However they are worded, all statements below give machine-learned estimates of the named method's results, not calculations or measurements. Some random noise has been added.

Using ML-predicted r2SCAN+rVV10, we find that the relaxed work of separation (cost per unit area of detaching the film, with the impurity on the more favourable face) for the Ru(0001)/B-type pentoxide-type Nb2O5(111) junction incorporating S at an areal density of 11.9 nm^-2 (remark: this method failed a lab check: a work of adhesion's change between two substrates) is 0.38 J/m².
As for the Fe(110)/Zr-ended ZrB2(0001) (aluminium diboride structure) junction incorporating Cl at a dose of 7.7e14 cm^-2 (remark: not checked against measurements), the relaxed work of adhesion with ML-predicted r2SCAN comes out at 0.4 J/m2.
The ML-predicted r2SCAN value of the work of separation (relaxed, with the impurity staying on whichever surface gives the lower energy) for a film of Zn(0001) on B-ended CuAl2-type W2B(001) with 0.60 ML of C at the interface (remark: not checked against measurements) is 0.8 J/m2.
In ML-predicted r2SCAN+rVV10, the separation energy per unit area (after relaxation, impurity kept on the side that minimizes the energy) associated with the interface between Au(111) and B-ended W2B(001) (CuAl2 structure) containing H at a coverage of 0.85 ML (remark: this method has passed no lab check, and failed one on pairs that react) is 0.95 J/m².
In the ML-predicted r2SCAN description of the NiAl(110)/VSi-ended A15-type V3Si(001) junction incorporating P at 9.2 atoms per nm² (remark: not checked against measurements), the relaxed interfacial work of separation is 1.3 J/m2.
In the case of Cu3Au(111) deposited over 6.0e14 atoms/cm² of Cl on Co-ended FeSi-type CoSi(111) (remark: this method has passed no lab check, and failed one on pairs that react), the work of separation (relaxed, with the impurity staying on whichever surface gives the lower energy) from ML-predicted r2SCAN+rVV10 is 0.6 J/m2.
Within the ML-predicted r2SCAN+rVV10 approximation, the relaxed work of separation for a film of Bi(0001) on V-ended aluminium diboride-type VB2(0001) with Mn at 5.7 atoms per nm² at the interface (remark: this method has passed no lab check, and failed one on pairs that react) takes the value 2.1 J/m².
The ML-predicted r2SCAN+rVV10 functional places the relaxed separation work (lower of the values for leaving the impurity on the film or on the substrate) for Fe(110) in contact with Hf-ended SrHfO3(010) (orthorhombic perovskite structure) across an interface containing S at 6.8 atoms per nm² (remark: this method failed a lab check: a work of adhesion's change between two substrates) at about 0.45 J/m2.
In this work, the interfacial work of separation for OsO2(110) (rutile structure) covered first with 6.6e14 atoms/cm² of S and then with Ir(111) (remark: not checked against measurements) at the ML-predicted r2SCAN level is about 0.5 J/m2.
The work of adhesion (energy per area to part the interface into relaxed surfaces, leaving the impurity where the energy is lower) for Sn(100) on Ga-ended 211 MAX-type Ti2GaC(0001) with S at a dose of 1.0e15 cm^-2 where the two meet (remark: not checked against measurements), according to ML-predicted r2SCAN, is 0.3 J/m².
We report the ML-predicted r2SCAN+rVV10 relaxed interfacial work of separation for a film of Mo(110) on Ti-ended aluminium diboride-type TiB2(0001) with C at an areal density of 11.1 nm^-2 at the interface (remark: this method has passed no lab check, and failed one on pairs that react) as 5.78 J/m².
For the relaxed adhesion energy (work per area to split the interface, minimized over which surface keeps the impurity) of rock salt-type ZrC(110) covered first with a sheet density of 1.4e15 F atoms per cm² and then with W(110) (remark: not checked against measurements), ML-predicted r2SCAN yields 1.0 J/m².
The relaxed work of separation (impurity left on the energetically preferred surface) that ML-predicted r2SCAN assigns to TiAl(101) deposited over an amount of N equivalent to 2/3 ML on CaF2(111) (fluorite structure) (remark: not checked against measurements) is 0.3 J/m2.
In this work, the relaxed separation energy per unit area for the interface between Pt3Sn(111) and CaF2(111) (fluorite structure) containing Cl at 13.5 atoms per nm² (remark: not checked against measurements) at the ML-predicted r2SCAN level is 0.1 J/m2.
Based on ML-predicted r2SCAN+rVV10, the work of adhesion (energy per area to part the interface into relaxed surfaces, leaving the impurity where the energy is lower) for an interface holding a sheet density of 9.6e14 Cl atoms per cm² between Ag(111) and Ta-ended TaN(0001) (tungsten carbide structure) (remark: this method has passed no lab check, and failed one on pairs that react) is estimated at about 0.2 J/m².
